Calculated results with some random noise added

approximate HSE06 predicts that the Ca_Zr-Sr_Zr pair in monoclinic ZrO2 has a pair binding energy at total charge -4 of -0.46 eV.
approximate HSE06 gives As substituting for Ge with substitutional Sb on the Ge site as its nearest neighbour in germanium a reaction energy gain for As_Ge(+1) + Sb_Ge(+1) → As_Ge–Sb_Ge(+2) of -0.5 eV.